Compound & Space group & Case & Theory & Remark & Result \\
\hline
NbS on a β-Ga2O3(001) substrate & - & - & ML-r²SCAN with HSE06 band edges & this method failed a lab check & φ_Bn 0.20 eV \\
amorphous Ge35P30Te35 & - & - & ML-r²SCAN+rVV10 & a learned potential made the glass & ΔE_f 0.11 eV per atom \\
InxGa1−xAs (x = 0.4375)/GaSb heterostructure on AlAs0.25Sb0.75(001) & - & - & ML-HSE06 with spin–orbit coupling & this method failed a lab check & valence-band offset (In0.4375Ga0.5625As minus GaSb) -0.49 eV \\
Hf2Si on AlSb(110) & - & - & ML-r²SCAN & - & interfacial energy 1.11 J m-2 \\
K2Y3GaW3O16 & P-3, trigonal & - & ML-r²SCAN & without LO-TO splitting & highest-frequency Γ mode without LO–TO splitting 887 cm-1 \\
Hg3ZnBe2S6 & I-42d & Y on Hg's site & an ML model of the study of a defect (r²SCAN+rVV10, against HSE06's band edges, with one trapped carrier's self-interaction removed) & further charges may be stable & defect formation energy at mid-gap under the most favorable growth conditions 0.88 eV \\
BaPdGe & I41md, tetragonal & - & ML-r²SCAN & - & intrinsic resistivity at 300 K 71 micro-ohm cm \\
SrAuGe2 & Pnma, orthorhombic & - & ML-r²SCAN & - & plasma energy ħω_p 3.20 eV \\
GaP1−xSbx (x = 0.375)/Al0.375Ga0.625As0.75P0.25 heterostructure on GaAs(110) & - & - & ML-HSE06 with spin–orbit coupling & this method failed a lab check & valence-band offset (GaP0.625Sb0.375 minus Al0.375Ga0.625As0.75P0.25) 0.55 eV \\
Ni2Zn3Ge & Fd-3m & (210) surface & ML-RPBE & - & O adsorption energy (RPBE) 0.22 eV \\
orthorhombic Na2PtO2(001)/monoclinic Nb2O5(100) interface & - & - & ML-r²SCAN+rVV10 & this method failed a lab check & interface separation energy 1.15 J m-2 \\
Sr2WMoO8 & I-4, tetragonal & - & ML-QSGW & - & estimated band gap 7.31 eV \\
Mn3Pt/ZrO2, with 7 O/nm² at the interface & - & - & ML-r²SCAN & a learned potential made the glass; this method failed a lab check & eWF 4.95 eV \\
Zr (zirconium) & Im-3m, cubic & single tellurium impurity atom & ML-r²SCAN & - & ΔH_sol (elemental solute reference) -1.29 eV \\
AgGa2O2(PO4) & P-1, triclinic & - & ML-r²SCAN & - & average electron effective mass 0.42 m₀ \\
crystalline AlTa/HfO2 & - & - & ML-r²SCAN & a learned potential made the glass & unrelaxed work of separation 2.78 J m-2 \\